Estimates for ideal, clean interfaces

According to ML-predicted r2SCAN+rVV10, Ir (001) in contact with ZnGa₂O₄ (001) (remark: this method failed a lab check: a work of adhesion's change between two substrates) has a work of separation of 1.6 J/m². According to ML-predicted r2SCAN+rVV10, the Ta₂C (0001)/V₃B₂ (110) interface has a work of separation of 5.9 J/m². At the ML-predicted r2SCAN+rVV10 level, Pm-3m LaSn3(110) on Fm-3m LaMg3(110) shows a work of separation of 1.8 J/m². At the ML-predicted r2SCAN+rVV10 level, R-3m B13C2(0001) on C2/m TaTe2(20-1) shows a work of separation of 1.3 J/m². According to ML-predicted r2SCAN+rVV10, the Co₂MnSi (110)/Sr₃Sn₂O₇ (100) interface (remark: this method failed a lab check: work of separation) has a work of separation of 0.8 J/m². According to ML-predicted r2SCAN+rVV10, Ni (111) in contact with LiGaO₂ (100) (remark: this method failed a lab check: a work of adhesion's change between two substrates) has a work of separation of 2 J/m². According to ML-predicted r2SCAN+rVV10, the Cu₃Au (110)/TiO₂ (110) [P4₂/mnm] interface (remark: this method failed a lab check: work of separation) has a work of separation of 1.1 J/m². According to ML-predicted r2SCAN+rVV10, the LiAlSi (110)/cubic C (110) interface has a work of separation of 3.5 J/m².